Compound, Functional, Remark, Work of separation per unit area [J m-2]
CuRhO2(01-12) [R-3m]/lanthanum(110) [Fm-3m] junction, ML-r2SCAN+rVV10, this method failed a lab check, 3.65
"molybdenum disilicide (001) [I4/mmm]/copper(111) [Fm-3m] junction, coincidence cell 4", ML-r2SCAN+rVV10, this method failed a lab check, 3.22
actinium chloride (10-11) [P63/m]/cadmium selenide (110) [F-43m] junction, ML-r2SCAN+rVV10, this method failed a lab check, 0.38
niobium diselenide (0001) [P63/mmc]/platinum(111) [Fm-3m] junction, ML-r2SCAN+rVV10, this method failed a lab check, 1.62
"silicon diselenide (100) [Ibam]/alumina(0001) [R-3c] junction, coincidence cell 2", ML-r2SCAN+rVV10, this method failed a lab check, 0.37
ruthenium dioxide (100) [P42/mnm]/tantalum ditelluride (20-1) [C2/m] junction, ML-r2SCAN+rVV10, this method failed a lab check, 0.43
R-3m PtCoO2(01-12) on Fm-3m Mg2Si(110), ML-r2SCAN+rVV10, this method failed a lab check, 2.09
Mo3Ge(100) [Pm-3n]/Bi2Se3O10(100) [C2/c] junction, ML-r2SCAN+rVV10, this method failed a lab check, 2.65
F-43m CuBr(110) on Pm-3m YMg(100), ML-r2SCAN+rVV10, this method failed a lab check, 2.56
Fm-3m CdO(100) on P-3m1 Ba3MgNb2O9(10-12), ML-r2SCAN+rVV10, this method failed a lab check, 1.38
"lanthanum oxide (110) [Ia-3]/silicon(100) [Fd-3m] junction, coincidence cell 3", ML-r2SCAN+rVV10, this method failed a lab check, 1.66
Zn3Mo2O9(101) [P21/m]/titanium dioxide (110) [P42/mnm] junction, ML-r2SCAN+rVV10, this method failed a lab check, 0.78
platinum diselenide (0001) [P-3m1]/cesium tellurium chloride (110) [Fm-3m] junction, ML-r2SCAN+rVV10, this method failed a lab check, 0.19
"lanthanum monosulfide (100) [Fm-3m]/silica(100) [I-42d] junction, coincidence cell 2", ML-r2SCAN+rVV10, this method failed a lab check, 2.09
P213 RhSi(110) on R3m InSe(0001), ML-r2SCAN+rVV10, this method failed a lab check, 0.37
dysprosium chloride (001) [Cmcm]/InGaSb2(100) [P-4m2] [zincblende (110)] junction, ML-r2SCAN+rVV10, this method failed a lab check, 0.16